crystal, space group, theory, remark, result
62.1ZnO–29In2O3–9P2O5 glass (mol%), -, ML-r²SCAN+rVV10, a learned potential made the glass, Young's modulus 93 GPa
LuTaSi2, R-3m, ML-r2SCAN, -, bulk modulus 133 GPa
YCdCoO4, P2/m, ML-r2SCAN, -, formation energy -2.13 eV per atom
BiNiSbO6, P1, ML-r²SCAN+U, without LO-TO splitting, highest zone-center phonon frequency 696 cm⁻¹